{"compound": "Rb6BiAs2Se3", "space_group": "C2/m", "method": "ML-DFT-r2SCAN", "absorptive part ε_2 of the complex permittivity for 633 nm light": 0.7}